Output of a DFT surrogate for possibly hypothetical materials:

ML-r²SCAN run on Y2Te2S [Cmcm, No. 63] finished: highest long-wavelength LO phonon frequency ωLO = 329 cm^-1
ML-r²SCAN run on Y3PC2 [P-3m1, No. 164] finished: worst-axis ρ0λ = 72 ×10⁻¹⁶ Ω m²
ML-r²SCAN run on Lu5Mn5Fe2Ni3Sb5 [R-3m] finished: ε2^inter(0.5 eV) = 29.8
ML-r2SCAN+rVV10 run on ZrFe2Sb2Au [P4/n, No. 85] finished: reflectivity (650 nm) = 51.6 %
ML-r2SCAN shifted to the HSE06 gap run on BaMg2H6 [P4/mmm, No. 123] finished: long-wavelength limit of the optical refractive index n∞ = 1.90
ML-r2SCAN+SOC run on KTlSe3 [Cmc21, No. 36] finished: hole-band spin splitting = 11.48 meV
ML-r²SCAN run on BaPdV2O8 [P-3, No. 147] finished: phonon free energy at 100 K = 70.6 meV atom⁻¹
ML-r2SCAN+rVV10 with HSE06 band edges run on YRh2(110) on top of AgAlTe2(110) (remark: this method failed a lab check) finished: p-SBH = 0.93 eV
ML-r²SCAN run on La(SeH)2Cl [P21/m], (10-1) surface finished: half the trace of the surface stress tensor (tensile positive) = 0.39 N/m
ML-r²SCAN run on PdNi2Ga4 [I4/mmm, No. 139] finished: E_ZPE = 28.9 meV atom⁻¹
ML-r²SCAN run on RbAsO3 [R-3] finished: C12 = 80 GPa
ML-r²SCAN run on Y3Ag4Si4 [Immm], (114) surface finished: half the trace of the surface stress tensor (tensile positive) = 0.95 N/m
ML-r²SCAN run on Sc3PtAg2 [P-3m1, No. 164] finished: ε2^inter(0.75 eV) = 36.6
ML-r²SCAN run on Hf3MnAu2Ba3 [P-62m, No. 189] finished: ε2^inter(0.75 eV) = 33.5
ML-r²SCAN run on DyYH2O2 [P-6, No. 174] finished: tensile modulus = 211 GPa
ML-r2SCAN+rVV10 run on PdZnMgCu5 [P2/m, No. 10] finished: volume per atom = 12.8 Å³ per atom
ML-HSE06+SOC run on In0.5625Ga0.4375As/In0.25Al0.75As0.625P0.375 on InAs(001) finished: estimated band gap of In0.25Al0.75As0.625P0.375 = 1.18 eV
ML-r²SCAN run on NbAu [Cmme] finished: ε2^inter(5 eV) = 10.4
ML-r²SCAN run on Zr3BaY2 [P-3m1] finished: bulk modulus under hydrostatic loading = 41 GPa
ML-r²SCAN run on La2Ni12P5 [P21/m, No. 11] finished: volume per atom = 12.9 Å³ per atom
ML-r²SCAN run on Gd2NiO2Te2 [P-4m2, No. 115] finished: ε2^inter(1 eV) = 4.28
ML-r²SCAN run on Sc2ZrAg [P4/mmm, No. 123] finished: unscreened Drude plasma frequency ħω_p = 3.72 eV
ML-r²SCAN run on Co3Ba7 [C2/m, No. 12] finished: maximum local moment m_max = 1.22 μB
ML-r²SCAN run on SrAg6Si2 [P4/mmm, No. 123] finished: hyperbolic spectral bandwidth Δ(ħω) = 0.000 eV
ML-r²SCAN run on CaZnIr4 [P-6m2] finished: maximum local moment m_max = 0.257 μB
ML-r2SCAN+SOC run on PtBr2 (platinous bromide) [R-3m, No. 166] finished: hole-band spin splitting = 0.00 meV
ML-r2SCAN shifted to the HSE06 gap+SOC run on Sc2Te3 [C2/c] finished: optical absorption coefficient for vertical transitions at a wavelength of 589 nm = 30.1 per μm
ML-r²SCAN run on Ca3AgSn3Ge2 [P-62m, No. 189] finished: volume-normalised absorption cross-section of a small spherical particle in water over 700–1350 nm = 5.76 μm²/μm³
ML-r²SCAN run on CaMg7Ag5 [Imm2, No. 44] finished: worst-axis ρ0λ = 15.5 ×10⁻¹⁶ Ω m²
ML-r2SCAN+rVV10 run on Fr7Pa7Se2Br44 [P21, No. 4], temperature: 300 K finished: κ-weighted median phonon speed = 1.000 km/s
ML-r2SCAN+rVV10 run on Sn2BiAuAs2S3 [Pmmn, No. 59] finished: B/G ratio = 2.30
ML-r2SCAN+rVV10 run on C14H10FNO2 [P21], at 300 K finished: heat capacity at constant volume (Cv) = 1.76 MJ/(m³ K)